Predictions of a model fitted to DFT for real and hypothetical materials (not first-principles results)

ML-r2SCAN+rVV10 run on MgMn2Se3 (P63/mcm), at 300 K finished: isotopically pure κph = 2.4 W m-1 K-1
ML-r²SCAN run on La8Cu3NiO16 (#139), at 300 K finished: isotopically pure κph = 3 W m-1 K-1
ML-r²SCAN run on HfNbO4 (#156) finished: r2SCAN-BTE orientationally averaged lattice thermal conductivity at room temperature in the isotopically pure limit = 6 W m-1 K-1
ML-r2SCAN+rVV10 run on BaGa2Te4 (#66), at 300 K finished: isotopically pure κph = 1.8 W m-1 K-1
ML-r2SCAN+rVV10 run on K3Li3Ag3P3S8O4 (#2), temperature: 300 finished: r2SCAN-BTE orientationally averaged lattice thermal conductivity at room temperature in the isotopically pure limit = 0.5 W m-1 K-1
ML-r2SCAN+rVV10 run on α-Cu7PSe6, at 300 K finished: isotopically pure κph = 0.7 W m-1 K-1
ML-r²SCAN run on MgCd2V2O8 (#14) finished: r2SCAN-BTE orientationally averaged lattice thermal conductivity at room temperature in the isotopically pure limit = 1.2 W m-1 K-1
ML-r2SCAN+rVV10 run on DySbTe3 (#160), at 300 K finished: isotopically pure κph = 2.2 W m-1 K-1
ML-r²SCAN run on GaSc3N4 (Cm) finished: r2SCAN-BTE orientationally averaged lattice thermal conductivity at room temperature in the isotopically pure limit = 36 W m-1 K-1
ML-r²SCAN run on CdMgSSe (#160) finished: r2SCAN-BTE orientationally averaged lattice thermal conductivity at room temperature in the isotopically pure limit = 11 W m-1 K-1
ML-r²SCAN run on Al5C3N (C2/m), at 300 K finished: isotopically pure κph = 18 W m-1 K-1
ML-r²SCAN run on BaMg5P4 (#164), at 300 K finished: isotopically pure κph = 2.0 W m-1 K-1